Correction: the ML-estimated melting point of the W-Ni compound W7Ni3 is 2691 K.
OK so the Tm-In-Ir compound Tm26In9Ir8 has an ML-estimated melting point of 1500 K.
In addition, the ML-estimated melting temperature of the V-Ag compound V8Ag (I4/mmm, tetragonal) is 1764 kelvin.
Example 2.3. Mg1.07Ga1.74Sc0.2O4 (magnesium gallium scandium oxide) has an ML-estimated melting temperature of 2022 K.
The ML-estimated melting point T_m of Al2GeO5 takes the value 2130 K.
Exercise 4. Use the fact that the ML-estimated melting point of Rb2CeCl5 (rubidium cerium chloride) is 920 kelvins.
The standard ML-estimated melting point of the Nb-Rh compound Nb7Rh is 2100 K.
Subject: Hf2SnAgF11 (hafnium tin silver fluoride) ML-estimated melting point T_m
Hi, the value is 673 K.